Approximate values: calculated results with some random noise added.

For a pair made of arsenic at a substitutional site and nitrogen at a substitutional site (As_C–N_C) in diamond (C), the approximate r2SCAN meta-GGA lowest total energy found for defects 2.52 Å apart minus that of the nearest pair in the +2 charge state is about 0.29 eV.
The value we adopt for the approximate r2SCAN meta-GGA migration energy (Em) for three-dimensional transport of the fluorine–vacancy pair moving on the nitrogen sublattice in zinc-blende BN (q = +3) (remark: The guest and the vacancy have formal charges of one sign, so they may repel, and be kept together only by the definition) is 6.2 eV.
With approximate HSE06 hybrid DFT, the metastable (2−/3−) charge transition level above the VBM for a pair made of a silicon atom occupying a hafnium lattice site and an yttrium atom occupying a hafnium lattice site (Si_Hf–Y_Hf) in ferroelectric orthorhombic HfO2 is 5.4 eV.
For the binding energy for neutral defects (isolated defects minus complex) for a pair made of a silicon atom occupying a zirconium lattice site and an yttrium atom occupying a zirconium lattice site (Si_Zr–Y_Zr) in monoclinic ZrO2, the approximate HSE06 hybrid DFT value is about 1.2 eV.
Turning to a pair made of antimony at a substitutional site and a single vacancy (Sb_Si–Va_Si) in Si, the approximate HSE06 hybrid DFT binding energy for neutral defects (isolated defects minus complex) amounts to about 2.09 eV.
